Estimates, from a fitted model

For each compound: ML-estimated linear thermal expansion coefficient [10⁻⁶/K]; ML-estimated modulus of rigidity [GPa]; ML-estimated elastic modulus [GPa]; ML-estimated formation enthalpy [eV/atom]; ML-estimated bulk modulus [GPa]
MgGa12Ge3B2C14 is 9.3, 70, 170, 0.14, 117
O0.95Se0.05 is 36.6, 5.7, 15, 0.08, 8.4
FeMn1.9O3.2H0.8 is 10.6, 44, 110, -1.70, 107
Tb2Te3Rh6O21 is 6.6, 80, 210, -1.57, 195
Fe3O (space group Pnma, orthorhombic) is 8.8, 47, 130, -0.55, 146
Si3Ga4 is 11.3, 44, 110, -0.03, 74
SmZr2RbO6 is 7.5, 80, 200, -3.56, 141
ReIn3Sc is 11.3, 52, 130, -0.25, 99
MgCa2P2S8 is 13.9, 20, 52, -1.26, 42.0
Zn0.2Nb2.8O4 is 7.2, 90, 240, -2.47, 191
Sm2TeO6 is 7.4, 59, 150, -2.82, 142
Nb1.72Zr0.28AlC is 7.9, 110, 280, -0.61, 174
NiNb3 is 7.9, 80, 230, -0.11, 204
TiHf5S4O24 is 2.5, 47, 120, -2.65, 91
Sr2CO4 is 15.2, 27, 70, -2.79, 70
Mn0.83Zn0.17O is 11.4, 57, 140, -1.98, 144
AgO2 is 12.6, 33, 90, 0.08, 79
Hf3In4O12 is 8.8, 80, 220, -2.82, 192
AlGe2 is 14.5, 36, 90, -0.05, 67
Pb0.8Cd0.2Te is 20.7, 21, 55, -0.37, 40.6
TiSiS4 is 13.0, 21, 52, -1.12, 31.0
Na0.98Fe0.37Co0.63O2 is 10.3, 76, 190, -1.68, 140
RbTbTa2O8 is 8.7, 56, 140, -3.12, 90
Ga5CuO8 is 7.8, 70, 190, -2.05, 192
SnCoMgO4 is 8.4, 72, 190, -2.12, 165
TeSn3 is 18.7, 18, 49, -0.18, 43.9
Zn2V2Sr3O10 is 11.5, 47, 120, -2.72, 115